Ag₃Cu₃P₂S₈ (space group P1, no. 1) | ML-DFT-r2SCAN | r2SCAN electronic dielectric constant: 7.45
Ta3Al (space group Cmcm), (010) surface | ML-DFT-r2SCAN | surface formation energy: 2.44 J/m^2
(001) Ru₂HfIn surface (space group P4/mmm, no. 123) | ML-DFT-r2SCAN | E_vac − EF: 4.00 eV
Mg6GaN5 (space group P63/mcm), N vacancy | ML-DFT-HSE06 (remark: further charges may be stable) | (0/+) thermodynamic transition level above the valence band edge: 2.20 eV